{"compound": "Ti-Ba-Pt compound Ti3BaPt8", "space_group": "R3m, no. 160", "method": "ML-DFT (r2SCAN)", "reflectance (650 nm) [%]": 61}
{"compound": "Sc-Y-Au compound ScYAu2", "space_group": "P4/mmm, no. 123", "method": "ML-DFT (r2SCAN)", "reflectance (650 nm) [%]": 53}
{"compound": "Zr2MoGe6", "space_group": "C222", "method": "ML-DFT (r2SCAN)", "reflectance (650 nm) [%]": 56}
{"compound": "Sr-Bi-Ag-In compound Sr2BiAg4In3", "space_group": "P-4m2, no. 115", "method": "ML-DFT (r2SCAN)", "reflectance (650 nm) [%]": 70}
{"compound": "Co2Cu2Ag3", "space_group": "Cmmm", "method": "ML-DFT (r2SCAN)", "reflectance (650 nm) [%]": 70}
{"compound": "Ce-Ta-Fe-Pd compound Ce5Ta3Fe10Pd2", "space_group": "P4/mmm, no. 123", "method": "ML-DFT (r2SCAN)", "reflectance (650 nm) [%]": 57}
{"compound": "Pt-Pd-Al compound PtPd5Al6", "space_group": "Immm, no. 71", "method": "ML-DFT (r2SCAN)", "reflectance (650 nm) [%]": 85}
{"compound": "Zn2GeIr8PtAu", "space_group": "P4mm, no. 99", "method": "ML-DFT (r2SCAN)", "reflectance (650 nm) [%]": 68}
{"compound": "nickel cobalt telluride (NiCoTe4)", "space_group": "C2/m, no. 12", "method": "ML-r2SCAN+rVV10", "reflectance (650 nm) [%]": 58}
{"compound": "La8Zn2Ge", "space_group": "C2/m", "method": "ML-DFT (r2SCAN)", "reflectance (650 nm) [%]": 66}
{"compound": "rubidium nickel vanadium sulfide (RbNiVS3)", "space_group": "P21/m, no. 11", "method": "ML-DFT (r2SCAN)", "reflectance (650 nm) [%]": 29}
{"compound": "Ta-Hf-Mo compound TaHf3Mo", "space_group": "P-3m1, no. 164", "method": "ML-DFT (r2SCAN)", "reflectance (650 nm) [%]": 55}
{"compound": "Be2HfAs", "space_group": "Fm-3m", "method": "ML-DFT (r2SCAN)", "reflectance (650 nm) [%]": 52}
{"compound": "Lu-Zn-Ir-Pt compound Lu5Zn2Ir3Pt2", "space_group": "C2/c, no. 15", "method": "ML-DFT (r2SCAN)", "reflectance (650 nm) [%]": 54}
{"compound": "samarium rhodium boride (SmRh4B4)", "space_group": "P42/nmc, no. 137", "method": "ML-DFT (r2SCAN)", "reflectance (650 nm) [%]": 54}
{"compound": "Ni3Cu2Ga8", "space_group": "Cmmm", "method": "ML-DFT (r2SCAN)", "reflectance (650 nm) [%]": 58}
{"compound": "Ca-Cr-Al compound CaCr2Al9", "space_group": "P6/mmm, no. 191", "method": "ML-DFT (r2SCAN)", "reflectance (650 nm) [%]": 59}
{"compound": "Ni-W-Ga compound Ni2WGa", "space_group": "Fm-3m, no. 225", "method": "ML-DFT (r2SCAN)", "reflectance (650 nm) [%]": 46}
{"compound": "FeIr6Zn5", "space_group": "Cmmm", "method": "ML-DFT (r2SCAN)", "reflectance (650 nm) [%]": 52}
{"compound": "Ba-Zr-Sn compound BaZrSn", "space_group": "Pm, no. 6", "method": "ML-DFT (r2SCAN)", "reflectance (650 nm) [%]": 44}
{"compound": "magnesium iridium aluminum germanide (MgIr2Al3Ge2)", "space_group": "P3m1, no. 156", "method": "ML-DFT (r2SCAN)", "reflectance (650 nm) [%]": 49}
{"compound": "Ba-Ca-Ga compound Ba2Ca2Ga15", "space_group": "R-3m, no. 166", "method": "ML-DFT (r2SCAN)", "reflectance (650 nm) [%]": 70}
{"compound": "As4Ni2GeCo", "space_group": "P-4m2", "method": "ML-DFT (r2SCAN)", "reflectance (650 nm) [%]": 58}
{"compound": "Cu-Sn-Al compound CuSn5Al4", "space_group": "Immm, no. 71", "method": "ML-DFT (r2SCAN)", "reflectance (650 nm) [%]": 76}
{"compound": "Mg-Sc compound Mg2Sc", "space_group": "P-3m1, no. 164", "method": "ML-DFT (r2SCAN)", "reflectance (650 nm) [%]": 70}
{"compound": "Sr-Co-Pt compound SrCo3Pt2", "space_group": "Cmcm, no. 63", "method": "ML-DFT (r2SCAN)", "reflectance (650 nm) [%]": 58}
{"compound": "calcium cobalt ruthenium silicide (CaCoRuSi2)", "space_group": "I-4m2, no. 119", "method": "ML-DFT (r2SCAN)", "reflectance (650 nm) [%]": 48}
{"compound": "Y2B2Se", "space_group": "R-3m, no. 166", "method": "ML-r2SCAN+rVV10", "reflectance (650 nm) [%]": 35}
{"compound": "ThSi2-type plutonium disilicide", "method": "ML-DFT (r2SCAN)", "reflectance (650 nm) [%]": 57}
{"compound": "thallium antimonide", "space_group": "Pmmn, no. 59", "method": "ML-r2SCAN+rVV10", "reflectance (650 nm) [%]": 62}
{"compound": "Sm2AgWO8", "space_group": "Cmmm", "method": "ML-DFT (r2SCAN)", "reflectance (650 nm) [%]": 25}
{"compound": "Sc-Pt-Ga compound Sc2PtGa", "space_group": "P21/m, no. 11", "method": "ML-DFT (r2SCAN)", "reflectance (650 nm) [%]": 57}